boron phosphide (111)B/lanthanum fluoride selenide (10-10) junction | ML-r²SCAN+rVV10 with HSE06 band edges | valence band offset ΔE_v (positive if lower in LaSeF) 0.69 eV
Ca6Ga7Ir2Au intermetallic (#12) | ML-HSE | estimated energy gap 0.00 eV
(001) Sc4S3N2 surface (#63) | ML-r²SCAN | ionization potential (IP) 5.79 eV
CsNa4SiAs3 (Pnma) | ML-r²SCAN+rVV10 | effective mass (holes) 1.37 m₀
Pr2(C2O4)3·6H2O (P21/c) | ML-HSE (remark: 4f levels left out) | estimated energy gap 5.16 eV
(001) KGa(NH2)F3 surface (#19) | ML-r²SCAN | ionization potential (IP) 6.38 eV
ZnBeSi2N4 (#82), Au substituting for Si, in the growth that favours it most | ML-r²SCAN with HSE06 band edges (remark: further charges may be stable) | defect formation energy at mid-gap 6.88 eV
Sr3Ba2 intermetallic (#148), interstitial Sr (Sr_i) diffusion, path: the easiest | ML-r²SCAN on a learned potential's paths | diffusion energy barrier 0.25 eV
glassy Si0.79Y0.21Ox | an ML model of a learned potential | density (d) 2.77 g/cm3
Zr (#194), dilute Ir impurity | ML-r²SCAN | solution enthalpy referenced to the pure solute element -0.59 eV
R-3 CaPtF6(11-20) on P4/nmm PbBrF(001) | ML-r²SCAN+rVV10 with HSE06 band edges | valence band offset ΔE_v (positive if lower in PbBrF) -1.68 eV
1L-GeS on a zirconium ditelluride electrode | ML-r²SCAN+rVV10 with HSE06 band edges (remark: this method failed a lab check) | electron injection barrier 1.81 eV
AcLaSi2Se6 (#2) | ML-r²SCAN+rVV10, without spin-orbit coupling | conduction-band effective mass 1.20 m₀
AgC2S2O6F6 (#2) | ML-HSE | high-frequency relative permittivity 2.52
Mg7I12 (magnesium iodide) (#10) | ML-r²SCAN+rVV10 | shear modulus G 10.9 GPa
BaIrRhAs2 (barium iridium rhodium arsenide) (#119) | ML-HSE | estimated energy gap 0.00 eV
RbLuO2 (0001) covered by PdHg (101) | ML-r²SCAN+rVV10 (remark: this method failed a lab check) | work per unit area to separate the interface into two free surfaces 0.49 J/m^2
Al0.125Ga0.875Sb–In0.5Ga0.5As heterointerface (substrate: InP(001)) | ML-HSE06 + SOC (remark: this method failed a lab check) | valence band offset ΔE_v (positive if lower in In0.5Ga0.5As) 0.79 eV
Y4BeSi4O15 (Pbcn) | ML-HSE | estimated energy gap 6.79 eV
Zn2TeSe (I-42d), (102) surface, from the bulk band edges | ML-r²SCAN | ionization potential (IP) 5.61 eV
In0.9375Ga0.0625P0.5625Sb0.4375–In0.4375Ga0.5625As0.75Sb0.25 heterointerface (substrate: GaSb(001)) | ML-HSE06 + SOC (remark: this method failed a lab check) | conduction band offset ΔE_c (positive if lower in In0.9375Ga0.0625P0.5625Sb0.4375) -0.30 eV
BaSb2Ge (#12) | ML-r²SCAN+rVV10 | bare plasma frequency ω_pl 2.30 eV
glassy silicon titanium oxynitride (Si0.61Ti0.39O1.063N0.624) | an ML model of a learned potential | density (d) 3.20 g/cm3
Cs2KGa2As7 (cesium potassium gallium arsenide) (#71) | ML-r²SCAN+rVV10 | conduction-band effective mass 0.49 m₀